Machine-learning estimates, not calculations

bixbyite Sc2O3, nearest-neighbor pair of a Ge_Sc substitution and Ge substituting for Sc by ML-predicted HSE06 => neutral-state association energy 1.99 eV
4H-SiC, Al_C-Be_Si pair by ML-predicted HSE06 => binding energy of the pair in charge state -2 1.15 eV
zinc-blende ZnS, interstitial Mn atom immediately neighbouring a single H interstitial by ML-predicted HSE06 => association energy for H_i(+1) + Mn_i(0) → H_i–Mn_i(+1) 1.37 eV
wurtzite GaN, As_N-Y_Ga complex by ML-estimated HSE06 => binding energy (positive if they attract) (As_N(+1) + Y_Ga(0) + 3 h⁺ → As_N–Y_Ga(+4)) 0.01 eV
beta-Si3N4 [P63/m], P_Si-Y_Si complex by ML-predicted HSE06 (remark: shallow levels aren't counted) => +1/0 thermodynamic level (from VBM) 0.42 eV
Hf0.5Zr0.5O2 in hafnia's polar orthorhombic form, with Hf and Zr in alternate (001) planes, Sr_Hf substitutional defect next to Ag substituting for Zr by estimated HSE06 => charge-neutral pair binding energy 1.06 eV
crystalline InGaZnO4, with Ga and Zn ordered in rows, Ca_In substitution beside an Al_Ga substitution by ML-predicted HSE06 => equilibrium binding energy at mid-gap 0 eV
anatase TiO2 [I41/amd], first-neighbour pair formed by a single P atom replacing O and Y occupying one Ti site by estimated HSE06 (remark: shallow levels aren't counted) => (+1/-2) level measured from the valence band maximum 2.81 eV
bulk 2H-WSe2, Ag_W-Na_i complex by ML-predicted HSE06 => binding energy (positive if they attract) (between neutral defects) 1.49 eV
o-HfO2 [Pca21], lutetium on the hafnium site beside silver in place of one hafnium atom by ML-estimated HSE06 => binding energy when E_F lies at the host's own trapped hole's level 0.56 eV
alpha-Al2O3 [R-3c], Li on Al's site next to Y on Al's site by surrogate HSE06 (remark: shallow levels aren't counted) => ε(-1/-2) − E_V 1.76 eV
bixbyite In2O3, Be substituting for In and substitutional Ti on the In site on neighbouring sites by surrogate HSE06 => binding energy, neutral complex from neutral partners 1.94 eV
Y2O3 [Ia-3], migration of interstitial boron, bixbyite, charge -1 by estimated HSE06 => activation energy for migration 2.06 eV
w-AlN, Al on N's site next to As on N's site by ML-HSE06 => binding energy (positive if they attract) (Al_N(-1) + As_N(0) → Al_N–As_N(-1)) 0.56 eV
SiGe, ordered as zinc blende (the real alloy is random), extra F atom between lattice sites next to a single Bi atom replacing Ge by ML-predicted HSE06 => binding energy (positive if they attract) (Fermi level at the conduction band's bottom) 0.54 eV
diamond cubic Si [Fd-3m], B at a site normally held by Si next to Pd substituting for Si by ML-predicted HSE06 (remark: shallow levels aren't counted) => transition level above valence band (+1/0) 0.31 eV